Surrogate-model predictions

{"compound": "monoclinic ZrO₂", "system": "defect pair of indium at the zirconium position and rhenium at the zirconium position (In_{Zr}–Re_{Zr})", "method": "surrogate DFT-HSE06", "remark": "shallow levels aren't counted", "(2−/3−) charge transition level above the VBM [eV]": 5.01}
{"compound": "m-HfO₂", "system": "defect pair of aluminum at the hafnium position and selenium at the oxygen position (Al_{Hf}–Se_{O})", "method": "surrogate DFT-HSE06", "remark": "shallow levels aren't counted", "(+/−) charge transition level above the VBM [eV]": 2.26}
{"compound": "3C-SiC", "system": "vacancy-assisted diffusion of substitutional tin on carbon sites, +1 charge state", "method": "ML-DFT-r2SCAN", "migration barrier [eV]": 7}
{"compound": "GaN", "system": "defect pair of lanthanum at the gallium position and zinc at the gallium position (La_{Ga}–Zn_{Ga})", "method": "estimated DFT-HSE06", "binding energy E_b (positive means attraction) for Fermi level in the middle of the gap [eV]": 0.1}
{"compound": "θ-Al₂O₃", "system": "defect pair of fluorine at the oxygen position and tellurium at the oxygen position (F_{O}–Te_{O})", "method": "ML-estimated DFT-HSE06", "binding energy E_b (positive means attraction) for F_{O}⁺ + Te_{O}⁺ ⇌ (F_{O}-Te_{O})²⁺ [eV]": -0.04}
{"compound": "alpha-quartz SiO₂", "space_group": "P3₂21", "system": "defect pair of an interstitial iron atom and an interstitial sodium atom (Feᵢ–Naᵢ)", "method": "ML-DFT-HSE06", "remark": "shallow levels aren't counted", "(3+/2+) charge transition level above the VBM [eV]": 0.73}